Rough figures, taken from calculations and perturbed at random

- alpha-quartz SiO2 in P3221, C-Sn pair (CSi–SnSi): approximate HSE06 association energy (C_Si× + Sn_Si× -> (C_Si–Sn_Si)×, positive = bound) 0.01 eV
- hexagonal La2O3, Hf-N pair (HfLa–NO): approximate HSE06 (remark: a level of Hf_La–N_O(-1) may be missing; a level of Hf_La(0) may be missing) association energy (Hf_La× + N_O′ -> (Hf_La–N_O)′, positive = bound) 0.79 eV
- diamond-cubic Ge, interstitial Cl (Cl_i) diffusion, charge state +1: approximate r²SCAN migration barrier for 3D diffusion 1.72 eV
- 4H-SiC, B-Ga pair (BSi–GaSi): approximate HSE06 association energy (B_Si× + Ga_Si× -> (B_Si–Ga_Si)×, positive = bound) 0.65 eV
- α-GaN, In-vacancy pair (InGa–VN): approximate HSE06 double donor level (2+/+) below Ec 2.69 eV
- ZnGaInO4 in P2/m, Li-N pair (LiZn–NO), an ordered alloy: approximate HSE06 (remark: the host may rearrange around Li_Zn–N_O(+6); Li_Zn–N_O(+6) may not be converged; N_O(+5) may not be converged) association energy (Li_Zn• + N_O••••• -> (Li_Zn–N_O)••••••, positive = bound) 1.1 eV
- ZrHfO4 in Pc, La-W pair (LaHf–WHf), an ordered alloy: approximate HSE06 association energy (La_Hf′ + W_Hf′ -> (La_Hf–W_Hf)′′, positive = bound) 0.28 eV
- wurtzite AlN in P63mc, Li on Al's site: approximate HSE06 acceptor level (0/−) above Ev 1.42 eV
- monoclinic HfO2 in P21/c, S-Sr pair (SO–SrHf): approximate HSE06 (remark: the host may rearrange around Sr_Hf(0)) association energy (neutral pair from neutral constituents, positive = bound) 3.45 eV
- diamond cubic Si in Fd-3m, P on Si's site next to interstitial Si: approximate HSE06 (remark: P_Si–Si_i(0) has rearranged away from the named sites) association energy (neutral pair from neutral constituents, positive = bound) 1.4 eV
- baddeleyite (ZrO2), vacancy-H pair (V_O–H_i): approximate HSE06 (remark: the atom fills the vacancy) acceptor level (0/−) above Ev 5.14 eV
- α-Al2O3, Cl-Zn pair (ClO–ZnAl): approximate HSE06 association energy (Cl_O• + Zn_Al• -> (Cl_O–Zn_Al)••, positive = bound) 0.84 eV